A fitted model's guesses

EuNb$_2$Sn$_2$(001) surface (space group I-4m2)
functional: ML-DFT (r2SCAN)
surface energy per unit area: 1.06 J m⁻²